# Output of a DFT surrogate for possibly hypothetical materials (not first-principles results)

With ML-r2SCAN+rVV10 with HSE06 band edges, we obtain for a magnesium dopant on a copper site in CuC2N3 in Cmcm (remark: further charges may be stable) a (+/0) charge transition level above the VBM of 3.02 eV.

With ML-HSE06, we obtain for interstitial H in PdSeO3 in C2/m (remark: further charges may be stable) a (+/0) charge transition level above the VBM of 1.46 eV.

With ML-DD-RSH-CAM, we obtain for a vacant oxygen site in Na2Ba4Si3O7 in Imma (remark: further charges may be stable) a (+/0) charge transition level above the VBM of 0.64 eV.

Calculations on a fluorine dopant on a tellurium site in YTl8KTe6 in I4/m with ML-r2SCAN with HSE06 band edges (remark: further charges may be stable) yield a (+/0) charge transition level above the VBM of 0.75 eV.

With ML-HSE06, we obtain for Ba on K's site in KLiSi2 in I41/acd (remark: further charges may be stable) a (+/0) charge transition level above the VBM of 1.57 eV.

With ML-HSE06, we obtain for an arsenic dopant on a germanium site in Ca3BaGe2 in Pmc2_1 (remark: further charges may be stable) a (+/0) charge transition level above the VBM of 0.67 eV.

Calculations on a copper interstitial in Cu2BaO4 in Imma with ML-r2SCAN with HSE06 band edges (remark: further charges may be stable) yield a (+/0) charge transition level above the VBM of 1.87 eV.

Calculations on Cl on O's site in Y2(WO3)3 in P63 with ML-r2SCAN with HSE06 band edges (remark: further charges may be stable) yield a (+/0) charge transition level above the VBM of 1.21 eV.

With ML-HSE06, we obtain for an interstitial hydrogen atom in LaSe2 in P2_1/c (remark: further charges may be stable) a (+/0) charge transition level above the VBM of 0.65 eV.

Calculations on a magnesium dopant on a barium site in Ba3SbN in P6_3/mmc with ML-r2SCAN+rVV10 with HSE06 band edges (remark: further charges may be stable) yield a (+/0) charge transition level above the VBM of 0.01 eV.

Calculations on a bismuth dopant on a carbon site in C14H12O8Zn2 in I4_1/a with ML-r2SCAN with HSE06 band edges (remark: further charges may be stable) yield a (+/0) charge transition level above the VBM of 2.61 eV.

Calculations on a vacant oxygen site in ZnBe2Si2O7 in C2/c with ML-DD-RSH-CAM (remark: further charges may be stable) yield a (+/0) charge transition level above the VBM of 4.60 eV.

With ML-HSE06, we obtain for a thulium dopant on a mercury site in HgS in R3m (remark: further charges may be stable; 4f levels left out) a (+/0) charge transition level above the VBM of 0.64 eV.

With ML-DD-RSH-CAM, we obtain for a vacant oxygen site in BeNd2SrO5 in Pna2_1 (remark: further charges may be stable; 4f levels left out) a (+/0) charge transition level above the VBM of 5.07 eV.

Calculations on a praseodymium dopant on a strontium site in SnSr2 in Pnma with ML-HSE06 (remark: further charges may be stable; 4f levels left out) yield a (+/0) charge transition level above the VBM of 0.59 eV.

With ML-HSE06, we obtain for a tellurium-on-zinc antisite defect in Zn2MgTe3 in Cc (remark: further charges may be stable) a (+/0) charge transition level above the VBM of 0.63 eV.

Calculations on a tin dopant on a bismuth site in BiB3O6 in P2_1/c with ML-HSE06 (remark: further charges may be stable) yield a (+/0) charge transition level above the VBM of 1.55 eV.

With ML-HSE06, we obtain for a vacant phosphorus site in Ga4CdP4Se in R3m (remark: further charges may be stable) a (+/0) charge transition level above the VBM of 1.03 eV.

With ML-HSE06, we obtain for an iridium interstitial in IrBiY2O8 in Cmmm (remark: further charges may be stable) a (+/0) charge transition level above the VBM of 1.52 eV.

Calculations on a selenium interstitial in MgSe in Fm-3m with ML-r2SCAN+rVV10 with HSE06 band edges (remark: further charges may be stable) yield a (+/0) charge transition level above the VBM of 0.67 eV.

Calculations on Ni on Co's site in AgCoO2 in P63/mmc with ML-HSE06 (remark: further charges may be stable) yield a (+/0) charge transition level above the VBM of 0.39 eV.

With ML-r2SCAN+rVV10 with HSE06 band edges, we obtain for a sulfur-on-potassium antisite defect in Li2KSbS4 in I-42m (remark: further charges may be stable) a (+/0) charge transition level above the VBM of 1.25 eV.

With ML-r2SCAN with HSE06 band edges, we obtain for a gadolinium dopant on a calcium site in α-Ca3N2 (remark: further charges may be stable; 4f levels left out) a (+/0) charge transition level above the VBM of 2.07 eV.

With ML-r2SCAN with HSE06 band edges, we obtain for interstitial H in C in Fd-3m (remark: further charges may be stable) a (+/0) charge transition level above the VBM of 1.48 eV.